Values estimated by a neural network for known or invented materials (not calculations):

Calculations on the AlGaP (68.75% Al)/AlP heterojunction, pseudomorphic on InP(001) with ML-HSE06 with spin–orbit coupling (remark: this method failed a lab check) yield a valence-band offset (first layer minus the second layer) of 0.19 eV.

With ML-HSE06 with spin–orbit coupling, we obtain for the InAs/In0.25Al0.25Ga0.5As0.6875Sb0.3125 heterojunction, pseudomorphic on In0.6875Al0.3125As(001) (remark: this method failed a lab check) a valence-band offset (first layer minus the second layer) of -0.11 eV.

Calculations on AlAs0.5Sb0.5/GaAs0.5625Sb0.4375 on GaAs(110) with ML-HSE06 with spin–orbit coupling (remark: this method failed a lab check) yield a valence-band offset (first layer minus the second layer) of -0.40 eV.

With ML-HSE06 with spin–orbit coupling, we obtain for the InGaAs (18.75% In)/AlGaP (93.75% Al) heterojunction, pseudomorphic on GaP(001) (remark: this method failed a lab check) a valence-band offset (first layer minus the second layer) of 1.37 eV.